compound	symmetry	system	method	remark	result
Hf$_{3}$BN$_{5}$	P2/m	(001) face	ML-r2SCAN	-	E$_{surf}$ 1.09 J/m²
Ti2SeS3	R-3m	-	ML-r2SCAN+rVV10	-	estimated band gap E$_{g}$ 0.00 eV
Zn2NiPt3F18	C2/c	-	ML-r2SCAN+U	-	formation energy per atom -1.90 eV atom⁻¹
La$_{3}$Mg$_{9}$Zn$_{24}$Si$_{2}$	I$\bar{4}$3m	-	ML-r2SCAN	-	K$_{0}$ 72 GPa
Sr$_{3}$BiAs	P2$_{1}$/c	-	ML-r2SCAN+rVV10	without LO-TO splitting	top zone-centre optical mode 183 cm⁻¹
La3TaO7	C2221	-	ML-HSE06	-	high-frequency dielectric constant ε$_{∞}$ 4.10
ZnBeTe$_{2}$	P$\bar{4}$m2	-	ML-r2SCAN and r2SCAN+rVV10	-	low-frequency dielectric constant 9.3
amorphous Si74N16Zr10 at 2.344 g/cm³	-	-	ML-r2SCAN	a learned potential made the glass	static dielectric constant ε$_{0}$ 17.4